Task: estimate the ML-HSE06 hybrid DFT result for Ba2CZrN4 in Pmmn.
Answer: estimated E_g 2.3 eV

Task: estimate the ML-HSE06 hybrid DFT result for TaNbCr4Ag3O12 in R-3m.
Answer: estimated E_g 1.8 eV

Task: estimate the ML-HSE06 hybrid DFT result for KAc2SbTe2 in C2/m.
Answer: estimated E_g 1.3 eV

Q: What does ML-HSE06 hybrid DFT give for Ag2SnSb in C2/m?
A: The estimated E_g is 0.0 eV.

Q: What does ML-G0W0 with spin-orbit coupling give for K5SnAs3 in P21/c?
A: The estimated E_g is 1.6 eV.

Q: What does ML-HSE06 hybrid DFT give for TlIn2I3 in P-3m1?
A: The estimated E_g is 1.7 eV.

Q: What does an ML model of an optimally tuned hybrid with spin-orbit coupling give for Dy2MgS4 in Cmc2_1 (remark: 4f levels left out)?
A: The estimated E_g is 2.6 eV.

Q: What does ML-HSE06 hybrid DFT give for NbBaS2 in P4mm?
A: The estimated E_g is 0.0 eV.